Surrogate-model predictions

According to ML-predicted HSE06, Mo on Ga's site next to interstitial K in β-Ga2O3 has a binding energy of the pair in charge state +2 of -0.32 eV.
At the ML-predicted HSE06 level, a single N interstitial and the V_Si defect on neighbouring sites in zinc-blende SiGe [F-43m] (an ordered alloy) shows a pair binding energy for a Fermi level at the conduction band's bottom of 1.05 eV.
At the ML-estimated HSE06 level, P replacing an O atom next to a Ti atom occupying a Sn site in rutile SnO2 [P42/mnm] shows a neutral binding energy of 0.35 eV.
At the estimated HSE06 level, the nearest-neighbour configuration of Sn on the Mg sublattice and Sr at a site normally held by Mg in rock-salt MgO shows a binding energy with pair and constituents neutral of 0.14 eV.
According to ML-estimated HSE06, Ti on Hf's site next to W on Hf's site in HfZrO4 [Pc] (an ordered alloy) has a complex binding energy, Ti_Hf(-1) + W_Hf(-1) → Ti_Hf–W_Hf(-2) of -0.01 eV.
At the estimated HSE06 level, an interstitial vanadium atom complexed with a C dopant on an O site in monoclinic HfO<sub>2</sub> shows a pair binding energy (positive if bound) for E<sub>F</sub> at midgap of 2.45 eV.
According to ML-HSE06, Li at an interstitial site and O at an interstitial site on neighbouring sites in α-Al2O3 [R-3c] has a binding energy of the -1 complex of 1.45 eV.
At the surrogate HSE06 level, the nearest-neighbour configuration of the Mn_i defect and H at an interstitial site in 4H-SiC shows a complex binding energy for total charge +1 of 1.89 eV.
At the ML-predicted HSE06 level, the 1NN complex of the Si_Al substitutional defect with the Zn_Al substitutional defect in wurtzite AlN [P63mc] shows a charge-conserving binding energy for Si_Al(+1) + Zn_Al(-1) → Si_Al–Zn_Al(0) of 0.64 eV.
According to estimated HSE06, lithium substituting for silicon next to tin substituting for silicon in α-quartz SiO2 has a fixed-charge binding energy for Li_Si(-2) + Sn_Si(0) → Li_Si–Sn_Si(-2) of 0.55 eV.
At the estimated HSE06 level, zinc on the gallium site beside cadmium at a gallium site in α-GaN shows a binding energy (positive if they attract) (Cd_Ga(+1) + Zn_Ga(0) → Cd_Ga–Zn_Ga(+1)) of 0.43 eV.
At the estimated HSE06 level, silicon replacing a germanium atom paired with zinc in place of one germanium atom in quartz-type GeO2 shows a pair binding energy (Si_Ge(0) + Zn_Ge(-2) → Si_Ge–Zn_Ge(-2)) of 0.16 eV.
At the estimated HSE06 level, the Si_Ge-Te_Ge complex in germanium shows a fixed-charge binding energy (q = +2) of -0.08 eV.
According to surrogate HSE06, N occupying one O site next to substitutional Be on the Sn site in alpha-SnO [P4/nmm] has a binding energy (Fermi level at the conduction band's bottom) of 0.02 eV.
At the ML-HSE06 level, the H interstitial and the F_i defect side by side in wurtzite ZnO [P63mc] shows a binding energy when E_F lies at mid-gap of 1.09 eV.
At the ML-HSE06 level, the Zn-on-In substitution paired with the Be_In substitutional defect at nearest-neighbour distance in bixbyite In2O3 shows an energy lowering upon pairing, Be_In(0) + Zn_In(-1) → Be_In–Zn_In(-1) of 0.3 eV.
According to ML-HSE06, a Cl interstitial next to an extra, interstitial Cu atom in zinc-blende GaAs has a binding energy (positive if they attract) (between neutral defects) of 1.34 eV.
At the surrogate HSE06 level, the nearest-neighbour pair of one Sc atom in place of a host Si atom and one Re atom in place of a host Si atom in orthorhombic Si2N2O shows a neutral-state association energy of 3.11 eV.
According to ML-predicted HSE06, the nearest-neighbour pair of one Y atom in place of a host B atom and a vacancy on the As sublattice in zinc-blende BAs has a binding energy for all-neutral constituents of 2.3 eV.
At the surrogate HSE06 level, the first-neighbour pair formed by the P-on-In substitution and W substituting for Ga in crystalline InGaZnO4, with Ga and Zn ordered in rows shows an energy lowering upon pairing, P_In(0) + W_Ga(+1) → P_In–W_Ga(+1) of 0.26 eV.
At the estimated HSE06 level, Sc occupying one Zn site and the Te-on-Se substitution side by side in zinc-blende ZnSe [F-43m] shows a binding energy for E_F pinned at the valence band's top of 0.06 eV.
At the ML-estimated HSE06 level, Se on O's site next to interstitial Fe in anatase TiO2 shows a binding energy in the neutral charge state of 0.04 eV.
At the ML-predicted HSE06 level, silicon replacing an oxygen atom beside substitutional carbon on the beryllium sublattice in wurtzite BeO shows a binding energy for C_Be(+2) + Si_O(+4) → C_Be–Si_O(+6) of -1.39 eV.
At the ML-estimated HSE06 level, substitutional calcium on the boron sublattice paired with rhenium in place of one boron atom in bulk hexagonal BN shows a E_B (neutral) of 2.96 eV.
At the ML-predicted HSE06 level, B on La's site next to Sc on La's site in A-type La2O3 shows a reaction energy gain for B_La(+1) + Sc_La(+1) → B_La–Sc_La(+2) of 0.46 eV.
According to estimated HSE06, the Ni_i defect next to substitutional Mo on the S site in 2H-MoS2 [P63/mmc] has a Fermi-level-dependent binding energy at the valence band's top of -0.06 eV.
At the surrogate HSE06 level, the Zr-on-Si substitution and a vacant Hf site on neighbouring sites in hafnon, HfSiO4 shows a binding energy (positive if they attract) (Zr_Si(0) + v_Hf(0) → Zr_Si–v_Hf(0)) of 1.4 eV.